tetragonal Zn9TiSc2 (P4/mmm) by ML-DFT-r2SCAN => ε2 at 0.75 eV excluding the intraband (Drude) term 39.5